crystal	theory	electron barrier [eV]
Cu(111) on Y2SiO5(−111) (X2 oxyorthosilicate structure)	ML-r2SCAN+rVV10 with HSE06 band edges	3.05